Formula & Space group & Functional & Energy of adsorption of H2O from the Heyd–Scuseria–Ernzerhof (HSE06) functional [eV] \\
\hline
MnSn2S4 (102) & #74 & an ML model of the study of adsorption in HSE06 (starting from r2SCAN's structures) & -0.4 \\